Surrogate-model predictions

Q: What does ML-predicted HSE06 give for Sb on the Ge sublattice with the Se-on-O substitution as its nearest neighbour in rutile GeO2?
A: The charge-conserving binding energy for Sb_Ge(+1) + Se_O(0) → Sb_Ge–Se_O(+1) is -0.08 eV.

Task: estimate the ML-HSE06 result for a complex of Mn at a site normally held by W and the Re-on-W substitution at nearest-neighbour separation in bulk 2H-WS2.
Answer: neutral binding energy 0.68 eV

Q: What does ML-predicted HSE06 give for O on F's site next to Sn on Ca's site in fluorite CaF2?
A: The binding energy of the neutral pair is 2.25 eV.

Task: estimate the surrogate HSE06 result for the H interstitial and Cl at an interstitial site on neighbouring sites in silicon.
Answer: neutral-state association energy 2.15 eV

Task: estimate the surrogate HSE06 result for Ca occupying one In site with Hf at a site normally held by In as its nearest neighbour in bixbyite In2O3 (space group Ia-3).
Answer: energy gain upon Ca_In(0) + Hf_In(+1) → Ca_In–Hf_In(+1) 0.25 eV

Task: estimate the ML-HSE06 result for the Hf monovacancy with a single Cr interstitial as its nearest neighbour in monoclinic HfO2 (space group P21/c).
Answer: energy lowering upon pairing, v_Hf(0) + Cr_i(+3) → v_Hf–Cr_i(+3) 3.09 eV

Q: What does ML-predicted HSE06 give for the P_La-Cu_i pair in rhombohedral LaAlO3 (space group R-3c)?
A: The binding energy in the neutral charge state is 2.74 eV.

Q: What does ML-predicted HSE06 give for an empty Si lattice site adjacent to Sc substituting for Si in α-quartz SiO2?
A: The binding energy (positive if they attract) (Sc_Si(-1) + v_Si(-4) → Sc_Si–v_Si(-5)) is -1.42 eV.

Q: What does ML-predicted HSE06 give for a Fe_i interstitial beside a cobalt interstitial in theta-Al2O3?
A: The complex binding energy, Co_i(+1) + Fe_i(0) → Co_i–Fe_i(+1) is 0.47 eV.

Task: estimate the surrogate HSE06 result for a nearest-neighbor pair of a Ga atom at an interstitial site and Cl replacing a N atom in wurtzite GaN (space group P63mc).
Answer: binding energy (positive if they attract) (Cl_N(+2) + Ga_i(+3) → Cl_N–Ga_i(+5)) -2.38 eV

Q: What does surrogate HSE06 give for the first-neighbour pair formed by an extra H atom between lattice sites and the Ga interstitial in zinc-blende GaP (space group F-43m)?
A: The binding energy of the neutral pair is 2.8 eV.

Q: What does surrogate HSE06 give for the Mg_Zn-W_Zn pair in zinc-blende ZnS (space group F-43m)?
A: The binding energy for Mg_Zn(0) + W_Zn(-1) → Mg_Zn–W_Zn(-1) is 0.09 eV.

Q: What does ML-estimated HSE06 give for a nearest-neighbor pair of substitutional Ta on the Hf sublattice and a Na_Zr substitution in HfZrO4 (space group Pc) (an ordered alloy)?
A: The E_B (neutral) is 4.15 eV.

Q: What does estimated HSE06 give for Ga on Si's site next to S on Si's site in 4H-SiC?
A: The binding energy of the 0 complex is 0.62 eV.

Q: What does surrogate HSE06 give for the Te_Ge-Zn_Ge complex in germanium?
A: The defect-pair binding energy for Te_Ge(+2) + Zn_Ge(-2) → Te_Ge–Zn_Ge(0) is 1.45 eV.

Q: What does surrogate HSE06 give for La on Zr's site next to interstitial O in zircon (ZrSiO4)?
A: The binding energy (positive if they attract) (between neutral defects) is 1.36 eV.

Task: estimate the surrogate HSE06 result for titanium in place of one zirconium atom paired with a carbon interstitial in baddeleyite (ZrO2).
Answer: binding energy for E_F pinned at the host's own trapped hole's level 0.56 eV

Q: What does surrogate HSE06 give for the Al_Ti-Ca_Ti pair in rutile TiO2?
A: The neutral binding energy is 0.66 eV.

Task: estimate the ML-estimated HSE06 result for the Si-on-Hf substitution next to a single Ga atom replacing Hf in hafnon, HfSiO4.
Answer: binding energy at E_F = mid-gap 0.32 eV

Q: What does surrogate HSE06 give for a complex of As replacing a Ga atom and C replacing an O atom in β-Ga2O3?
A: The binding energy (positive if they attract) (Fermi level at the host's own trapped hole's level) is -1.99 eV.

Q: What does estimated HSE06 give for one Al atom in place of a host B atom directly beside Li on the B sublattice in bulk hexagonal BN?
A: The binding energy with pair and constituents neutral is 1.2 eV.

Task: estimate the ML-estimated HSE06 result for the H_Si-Li_Ge pair in zinc-blende SiGe (an ordered alloy).
Answer: energy released by the reaction H_Si(-2) + Li_Ge(-1) → H_Si–Li_Ge(-3) 0.58 eV

Task: estimate the ML-HSE06 result for C substituting for W paired with a vacancy on the W site in bulk 2H-WSe2.
Answer: energy released by the reaction C_W(0) + v_W(0) → C_W–v_W(0) 0.99 eV

Q: What does estimated HSE06 give for substitutional P on the O site and the Mo-on-Zn substitution on neighbouring sites in wurtzite ZnO?
A: The complex binding energy for total charge +2 is 1.58 eV.